Surrogate-model predictions

At the ML-estimated r2SCAN+rVV10 level, Os(0001) on ZrC(110) (rock salt structure) (remark: this method has passed no lab check, and failed one on pairs that react) shows a reversible work per unit area to separate the interface into two free surfaces of 4.8 J m⁻².

At the ML-estimated r2SCAN+rVV10 level, A15 Nb₃Te (111)/cubic TiRu (111) shows a work per unit area to separate the interface into two free surfaces of 5.4 J m⁻².

At the ML-estimated r2SCAN+rVV10 level, I4/mmm MoSi2(101) on Fd-3m YRh2(110) shows a work per unit area to separate the interface into two free surfaces of 4.2 J m⁻².

At the ML-estimated r2SCAN+rVV10 level, cubic Ge (110)/monoclinic ScAl₃N₄ (010) [wurtzite (11-20)] shows a work per unit area to separate the interface into two free surfaces of 1.6 J m⁻².

At the ML-estimated r2SCAN+rVV10 level, trigonal Li₂CeP₂ (0001)/trigonal Ge₂Sb₂Te₅ (0001) shows a work per unit area to separate the interface into two free surfaces of 0.4 J m⁻².

According to ML-estimated r2SCAN+rVV10, rutile IrO₂ (100)/orthorhombic KAuO₂ (011) (remark: this method failed a lab check: work of separation) has a work per unit area to separate the interface into two free surfaces of 1.4 J m⁻².

At the ML-estimated r2SCAN+rVV10 level, cubic ZrO₂ (111)/cubic SrO (100) shows a work per unit area to separate the interface into two free surfaces of 0.5 J m⁻².

At the ML-estimated r2SCAN+rVV10 level, orthorhombic Ti₃B₄ (001)/tetragonal TiSb₂ (110) shows a work per unit area to separate the interface into two free surfaces of 2.5 J m⁻².

At the ML-estimated r2SCAN+rVV10 level, Fm-3m Au(111) on F-43m GaP(111)A (remark: this method failed a lab check: work of separation) shows a work per unit area to separate the interface into two free surfaces of 1.8 J m⁻².

According to ML-estimated r2SCAN+rVV10, CsCl-type TmTl (100)/TaN (101̄1) (P6̄2m) has a work per unit area to separate the interface into two free surfaces of 3.2 J m⁻².

According to ML-estimated r2SCAN+rVV10, tetragonal BaNb₄O₆ (100)/fcc Cu (100) has a work per unit area to separate the interface into two free surfaces of 2.3 J m⁻².

According to ML-estimated r2SCAN+rVV10, P63mc AlN(11-20) on I41/a CaMoO4(001) has a work per unit area to separate the interface into two free surfaces of 2.2 J m⁻².

According to ML-estimated r2SCAN+rVV10, perovskite CaSnO₃ (100)/monoclinic BiO₂ (100) has a work per unit area to separate the interface into two free surfaces of 0.8 J m⁻².

According to ML-estimated r2SCAN+rVV10, trigonal TiSe₂ (0001)/C15 ScNi₂ (111) has a work per unit area to separate the interface into two free surfaces of 2.2 J m⁻².

At the ML-estimated r2SCAN+rVV10 level, orthorhombic LaRh (010)/TiSi₂ (010) (Cmcm) shows a work per unit area to separate the interface into two free surfaces of 2.4 J m⁻².

At the ML-estimated r2SCAN+rVV10 level, Fm-3m Li3Sb(110) on Pnma Ca3SiO(001) shows a work per unit area to separate the interface into two free surfaces of 0.9 J m⁻².

At the ML-estimated r2SCAN+rVV10 level, orthorhombic YCuS₂ (100)/wurtzite-stannite Cu₂MgSiSe₄ (010) shows a work per unit area to separate the interface into two free surfaces of 0.7 J m⁻².

At the ML-estimated r2SCAN+rVV10 level, Pm-3m TiRu(100) on Fm-3m LaN(100) (remark: this method failed a lab check: work of separation) shows a work per unit area to separate the interface into two free surfaces of 2.3 J m⁻².

According to ML-estimated r2SCAN+rVV10, cubic ScAl₃ (110)/hexagonal SrP (101̄0) (remark: this method failed a lab check: work of separation) has a work per unit area to separate the interface into two free surfaces of 1.6 J m⁻².

At the ML-estimated r2SCAN+rVV10 level, triclinic HfZrO₄ (001) [baddeleyite (001)]/hexagonal CdSe (101̄0) shows a work per unit area to separate the interface into two free surfaces of 0.5 J m⁻².

At the ML-estimated r2SCAN+rVV10 level, TiSi₂ (001) (Fddd)/rhombohedral BaSnF₆ (112̄0) (remark: this method failed a lab check: work of separation) shows a work per unit area to separate the interface into two free surfaces of 0.7 J m⁻².

At the ML-estimated r2SCAN+rVV10 level, Fm-3m Ag(111) on Pm-3n Mo3Ga(110) shows a work per unit area to separate the interface into two free surfaces of 2.9 J m⁻².

According to ML-estimated r2SCAN+rVV10, Fm-3m Co2FeSi(111) on C2/m Ni3Sn4(100) has a work per unit area to separate the interface into two free surfaces of 4 J m⁻².

According to ML-estimated r2SCAN+rVV10, Ce(111) on AlPO4(10−12) (berlinite structure) (remark: this method failed a lab check: a work of adhesion's change between two substrates) has a reversible work per unit area to separate the interface into two free surfaces of 1.7 J m⁻².

According to ML-estimated r2SCAN+rVV10, β-W (100)/TiSi₂ (010) (Cmcm) has a work per unit area to separate the interface into two free surfaces of 5.6 J m⁻².

According to ML-estimated r2SCAN+rVV10, the TiSi₂ (001) (C54 structure)–NiAl (110) interface (remark: this method has passed no lab check, and failed one on pairs that react) has a reversible work per unit area to separate the interface into two free surfaces of 3.2 J m⁻².

At the ML-estimated r2SCAN+rVV10 level, trigonal La₂O₃ (0001)/rhombohedral TlBiS₂ (0001) shows a work per unit area to separate the interface into two free surfaces of 0.3 J m⁻².

According to ML-estimated r2SCAN+rVV10, bcc W (100)/trigonal CaMg₂N₂ (0001) (remark: this method failed a lab check: work of separation) has a work per unit area to separate the interface into two free surfaces of 2.3 J m⁻².

At the ML-estimated r2SCAN+rVV10 level, rhombohedral InF₃ (101̄4)/kesterite Cu₂ZnSnS₄ (001) shows a work per unit area to separate the interface into two free surfaces of 1 J m⁻².

According to ML-estimated r2SCAN+rVV10, trigonal SrZn₂As₂ (101̄1)/orthorhombic InPO₄ (010) has a work per unit area to separate the interface into two free surfaces of 0.7 J m⁻².

According to ML-estimated r2SCAN+rVV10, β′-TaRu (101)/cubic ScPt (110) has a work per unit area to separate the interface into two free surfaces of 3.4 J m⁻².

At the ML-estimated r2SCAN+rVV10 level, trigonal MgAl₂C₂ (0001)/zircon-type CaCrO₄ (101) shows a work per unit area to separate the interface into two free surfaces of 1.2 J m⁻².